According to ML-DFT-HSE06, diphosphorus pentaselenide (space group Fdd2, no. 43) has an electronic dielectric constant of 5.3.
At the ML-r2SCAN+rVV10 level, amorphous (SrO)0.795(Al2O3)0.205 (remark: a learned potential made the glass) shows a density of 4.1 g cm⁻³.
At the ML-r2SCAN+rVV10 with HSE06 band edges level, the Al2O3(0001) (R-3c)/K3Sb(10-10) (P63/mmc) interface shows a barrier height for holes going from Al2O3 to K3Sb of -4.0 eV.
At the ML-DFT-r2SCAN level, Cr1 Hf1 Mo1 (space group Imma, no. 74) shows a ρ(300 K) of 25 μΩ·cm.
According to ML-DFT-r2SCAN, the (11-20) surface of I1 S3 W3 (space group R-3, no. 148) has a work function φ of 5.1 eV.
At the ML-r2SCAN+rVV10 level, Br1 O2 Rb1 S1 (space group Pmmn, no. 59) shows a predicted band gap of 1.9 eV.
According to ML-DFT-r2SCAN, Cr1 Fe6 Ga1 (space group P-6m2, no. 187) has a bulk modulus K of 140 GPa.
At the ML-DFT-HSE06 level, Ca1 Ir1 O6 Sr3 (space group R-3c, no. 167) shows a predicted band gap of 1.4 eV.
At the ML-DFT-r2SCAN level, N4 Sc5 Ta1 (space group C2/m, no. 12) shows a ρ(300 K) of 46 μΩ·cm.
At the ML-DFT-HSE06 level, amorphous SiO2–La2O3 (96.4 mol% SiO2, 3.6 mol% La2O3) (remark: a learned potential made the glass) shows a predicted Eg including tail states of 6.2 eV.
According to ML-r2SCAN+rVV10, an isolated Ba solute atom in elemental antimony (space group R-3m, no. 166) has a solution energy E_sol (elemental solute reference) of -1.1 eV.
At the ML-r2SCAN+rVV10 level, Co2 Nb4 Se13 (space group C2/m, no. 12) shows a shear modulus of 22 GPa.
According to ML-r2SCAN+rVV10, BaZrTi2O7 (space group C2/c) has a valence-band hole effective mass of 3 mₑ.
According to ML-DFT-r2SCAN, the (101) surface of Ba1 Ga2 Rh1 Zn1 (space group P4/mmm, no. 123) has a work function φ of 3.1 eV.
According to ML-r2SCAN+rVV10 with HSE06 band edges, P63/mmc Sc2O2S(0001) on C2/c BiVO4(010) has a barrier height for holes going from Sc2O2S to BiVO4 of 1.3 eV.
At the ML-r2SCAN with HSE06's shift level, amorphous Si50Al50 (remark: a learned potential made the glass; this method failed a lab check) shows a predicted optical gap E_opt from Tauc extrapolation of 1.7 eV.
At the ML-DFT-r2SCAN level, the Ni–V antisite pair in Ni1 O12 P3 V2 (space group P-1, no. 2) (charge: 0) shows a close anti-site pair energy of 1.0 eV.
At the ML-r2SCAN+rVV10 level, amorphous (GeO2)0.54(ZnO)0.27(SiO2)0.19 (remark: a learned potential made the glass) shows a tensile modulus of 60 GPa.
At the ML-DFT-r2SCAN level, Ta2BAs (space group Cmcm) shows a bulk modulus K of 217 GPa.
At the ML-DFT-r2SCAN level, Ag3 Al9 Be2 (space group Immm, no. 71) shows a plasma frequency ωp of 6.3 eV.
According to ML-DFT-r2SCAN, B3 Na3 P2 (space group R-3m, no. 166) has a valence-band hole effective mass of 0.8 mₑ.
At the ML-DFT-r2SCAN level, a SbTl/Al2O3 stack (remark: a learned potential made the glass; this method failed a lab check) shows a gate electrode EWF of 4.0 eV.
According to ML-r2SCAN+rVV10 with HSE06 band edges, the Co_Sn defect in As1 Cd1 P1 Sn1 (space group I212121, no. 24) (remark: further charges may be stable) has an acceptor level (-1/0) above Ev of 0.4 eV.
At the ML-r2SCAN+rVV10 with HSE06 band edges level, the SiB3(010) (Imma)/Zr3GeO8(103) (I-42m) interface, coincidence cell 2 shows a barrier height for holes going from SiB3 to Zr3GeO8 of 2.8 eV.